# Neural-network predictions for materials that may not exist

When YPt₂CuSi (P4/nmm) is calculated with ML-r²SCAN, the real part of the dielectric function at 633 nm is -5.2.

When Mg₄In₇Ga₃Ni₂ (P1) is calculated with ML-r²SCAN, the real part of the dielectric function at 633 nm is -21.0.

When MgTaPt2 (Pmm2) is calculated with ML-r²SCAN, the real part of the dielectric function at 633 nm is -4.0.

We ran ML-r²SCAN on VFeSb (I4/mmm) and found that its real part of the dielectric function at 633 nm is 3.6.

We ran ML-r²SCAN on ThZrSe (Pc) and found that its real part of the dielectric function at 633 nm is 0.4.

We ran ML-r²SCAN on La3Al4Ge6 (P-3m1) and found that its real part of the dielectric function at 633 nm is 8.4.

We ran ML-r²SCAN on Hf₂W₃In (R3̄m) and found that its real part of the dielectric function at 633 nm is 5.4.

We ran ML-r²SCAN on Zr₄AlGeC₂ (P6̄m2) and found that its real part of the dielectric function at 633 nm is 1.5.

We ran ML-r2SCAN+U on Sr₂CoTcO₆ (R3̄) and found that its real part of the dielectric function at 633 nm is 7.4.

When Ta₉Lu₂ (C2/m) is calculated with ML-r²SCAN, the real part of the dielectric function at 633 nm is -5.2.

When Zr2Mg3In6 (Pnma) is calculated with ML-r²SCAN, the real part of the dielectric function at 633 nm is -1.8.

We ran ML-r²SCAN on CuZr (Cm) and found that its real part of the dielectric function at 633 nm is -5.4.